These calculated values have been blurred a little, so none is exact

Calculations on substitutional F on the O sublattice next to Y at a Hf site in monoclinic HfO2 (space group P21/c) with approximate HSE06 yield a defect-pair binding energy for F_O(+1) + Y_Hf(0) → F_O–Y_Hf(+1) of 0.05 eV.

With approximate HSE06, we obtain for manganese replacing a gallium atom paired with sulfur at a nitrogen site in wurtzite GaN a charge-neutral pair binding energy of 1.99 eV.

Calculations on a hydrogen atom at an interstitial site paired with an O_i interstitial in Hf0.5Zr0.5O2 in hafnia's polar orthorhombic form, with Hf and Zr in alternate (001) planes with approximate HSE06 (remark: the host may rearrange around O_i(+2)) yield a Fermi-level-dependent binding energy at the host's own trapped hole's level of -0.9 eV.

Calculations on a single O vacancy in the first coordination shell of Ca substituting for Zr in monoclinic ZrO2 with approximate HSE06 yield a pair binding energy (Ca_Zr(-2) + v_O(+1) → Ca_Zr–v_O(-1)) of 0.56 eV.

With approximate HSE06, we obtain for B on Si's site next to interstitial Na in silicon a charge-conserving binding energy for B_Si(-1) + Na_i(+1) → B_Si–Na_i(0) of 0.1 eV.

With approximate HSE06, we obtain for substitutional P on the Si sublattice beside P on the Si site in 4H-SiC a binding energy for E_F pinned at the conduction band's bottom of -0.07 eV.

Calculations on a nearest-neighbor pair of W substituting for Mo and F replacing a S atom in bulk 2H-MoS2 with approximate HSE06 yield a binding energy (positive if they attract) (between neutral defects) of 0.49 eV.

Calculations on Hf occupying one In site directly beside a vacant Zn site in crystalline InGaZnO4, with Ga and Zn ordered in rows with approximate HSE06 (remark: the host may rearrange around v_Zn(0)) yield a binding energy of the neutral pair of 2.11 eV.